ML estimates for possibly hypothetical materials.

crystal, space group, system, theory, remark, result
monoclinic LaVO₃, -, -, ML-r2SCAN+U, -, mean linear thermal expansion at 300 K 8.6 ppm/K
crystalline Au₃Cu deposited on a-ZrO₂, -, -, ML-r2SCAN meta-GGA, a learned potential made the glass; this method failed a lab check, effective work function 4.76 eV
Cs2LaGdS4, P-1, -, ML-r2SCAN+rVV10, -, formation energy -2.16 eV per atom
Cu₅MgO₈, #216, "Mg–Cu antisite pair, charge: 0", ML-r2SCAN meta-GGA, -, energy to exchange two nearby atoms 0.16 eV
amorphous Al82B18 oxide, -, -, ML-r2SCAN meta-GGA, a learned potential made the glass, static dielectric constant 7.6
FrUCl₃, #15, -, ML-r2SCAN+U+rVV10 and HSE06, -, static dielectric constant 7.7
NaB18N18(N3), P2/m, -, ML-r2SCAN+rVV10, -, predicted band gap 3.42 eV
AlPO₄ (0001) (P3₁21)/InP (111)B (F4̄3m) interface, -, -, ML-r2SCAN+rVV10 with HSE06 band edges, -, valence offset (film less substrate) -3.18 eV
ZrGe on 3C-SiC(110), -, -, ML-r2SCAN meta-GGA, -, interface energy 2.21 J/m²
Na₂Sr₃I₈, #166, -, ML-HSE06 hybrid DFT, without LO-TO splitting, highest zone-center phonon 163 cm⁻¹
β-Al₁.₂₅In₀.₂₅Ga₀.₅O₃/β-Al₀.₇₅In₀.₅Ga₀.₇₅O₃ interface on β-Sc₂Se₃(001), -, -, an ML model of a dielectric-dependent hybrid+SOC, this method failed a lab check, electron barrier from the first layer into the second -0.58 eV
Sc₄P₃, #166, "neutral V_Sc defect, Sc-rich chemical potentials", ML-r2SCAN+rVV10, -, formation energy 2.83 eV
In₀.₃₁₂₅Ga₀.₆₈₇₅As₀.₁₈₇₅Sb₀.₈₁₂₅/In₀.₅Al₀.₅As interface on InAs(001), -, -, ML-HSE06+SOC, this method failed a lab check, hole barrier from the first layer into the second 0.72 eV
amorphous Zn44Si44Sn12 oxide, -, -, ML-r2SCAN meta-GGA, a learned potential made the glass, static dielectric constant 8.4
amorphous Ni68Si32, -, -, ML-r2SCAN meta-GGA, a learned potential made the glass, density 7.42 g/cm³
ThScTe₇As₅I₇, #4, -, ML-r2SCAN+rVV10, -, predicted band gap 1.11 eV
glassy Hf₃₉Mo₃₂N₁₅H₁₄ (1.949 g/cm3), -, -, ML-r2SCAN+rVV10, a learned potential made the glass, formation energy -0.47 eV/atom
Ba₃V₂O₈ (0001) (R3̄m) with a WC (101̄0) (P6̄m2) overlayer, -, -, ML-r2SCAN+rVV10, this method failed a lab check, work of separation 0.42 J/m²
amorphous As76La24 oxynitride with 27% N, -, -, an ML model of a learned potential, -, density 4.74 g/cm³
PrMg2, Fd-3m, -, ML-r2SCAN meta-GGA, -, plasma frequency 3.33 eV
ZnP₂, #14, Ge_P defect, "an ML model of the study of a defect (r2SCAN, against HSE06's band edges)", further charges may be stable, "defect's formation energy in mid-gap, under the growth that favours it 0.95 eV"
Ti₄Ru₃Sn(001), #123, -, an ML model of the study of adsorption in HSE06+D4 (starting from r2SCAN+rVV10's structures), -, adsorption energy of O by HSE06+D4 -2.49 eV
Mn3Al4Si3Ni12Ir5, Pmn21, -, ML-r2SCAN meta-GGA, -, bulk modulus 212 GPa
Rb₃TlF₄, #221, -, ML-r2SCAN meta-GGA, -, hole mass 0.63 m_e
SiH(011̄2), #164, -, ML-r2SCAN+rVV10, -, surface energy 0.44 J/m²
amorphous Ge68Co32 oxide, -, -, ML-r2SCAN+rVV10, a learned potential made the glass, Young's modulus 54 GPa
Sc₂InSbO₇, #74, -, ML-r2SCAN meta-GGA, -, formation energy -2.68 eV per atom
MgCdTe₂, #122, "Teᵢ migration, path: the easiest", ML-r2SCAN on a learned potential's paths, -, migration barrier 0.20 eV
Ca₃LaP₃, #161, -, ML-r2SCAN meta-GGA, -, electronic permittivity 9.2
C9H7AgN2, P4mm, -, ML-r2SCAN+rVV10, -, hole mass 2.99 m_e
K2Al3Mo2F6, P21/c, -, ML-r2SCAN+U, without LO-TO splitting, highest zone-center phonon 609 cm⁻¹
BaCr deposited on a-HfO₂, -, -, ML-r2SCAN meta-GGA, a learned potential made the glass, unrelaxed work of separation 2.43 J/m²